Estimates for ideal, clean interfaces

{"formula": "Pm-3m NdCd(110) on Im-3 IrSb3(110)", "xc": "surrogate r²SCAN+rVV10", "remark": "this method failed a lab check: work of separation", "work of separation per unit area [J/m^2]": 2.15}
{"formula": "Nb3S4(10-10) (P6_3/m) with a Mo3B2(100) (P4/mbm) overlayer", "xc": "surrogate r²SCAN+rVV10", "work of separation per unit area [J/m^2]": 2.29}
{"formula": "BaSe(100) (Fm-3m) with an YF3(010) (Pnma) overlayer", "xc": "surrogate r²SCAN+rVV10", "work of separation per unit area [J/m^2]": 0.33}
{"formula": "Ti2O(10-10) (P-3m1) with a TiAl(001) (P4/mmm) overlayer", "xc": "surrogate r²SCAN+rVV10", "work of separation per unit area [J/m^2]": 4.48}
{"formula": "InSe(0001) (P6_3/mmc) with an Y2BiO2(101) (I4/mmm) overlayer", "xc": "surrogate r²SCAN+rVV10", "remark": "this method failed a lab check: work of separation", "work of separation per unit area [J/m^2]": 0.56}
{"formula": "Sr(10-11) (P6_3/mmc) with a V(100) (Im-3m) overlayer", "xc": "surrogate r²SCAN+rVV10", "work of separation per unit area [J/m^2]": 1.47}
{"formula": "Sn(100) (I4_1/amd) with a NiB(010) (Cmcm) overlayer", "xc": "surrogate r²SCAN+rVV10", "work of separation per unit area [J/m^2]": 1.71}
{"formula": "NiB(010) (Cmcm) with an YB2(10-11) (P6/mmm) overlayer", "xc": "surrogate r²SCAN+rVV10", "work of separation per unit area [J/m^2]": 2.8}
{"formula": "Pm-3m ZrRu(110) on R-3m Y2C(0001)", "xc": "surrogate r²SCAN+rVV10", "work of separation per unit area [J/m^2]": 2.78}
{"formula": "CdAs2(100) (I4_122) with a TbMg(111) (Pm-3m) overlayer", "xc": "surrogate r²SCAN+rVV10", "remark": "this method failed a lab check: work of separation", "work of separation per unit area [J/m^2]": 2.55}
{"formula": "ZnCr2O4(100) (Fd-3m) with a Ba2MgWO6(100) (Fm-3m) overlayer", "xc": "surrogate r²SCAN+rVV10", "work of separation per unit area [J/m^2]": 2.07}
{"formula": "CsICl2(10-11) (R-3m) with a LiPd(10-10) (P-6m2) overlayer", "xc": "surrogate r²SCAN+rVV10", "remark": "this method failed a lab check: work of separation", "work of separation per unit area [J/m^2]": 1.89}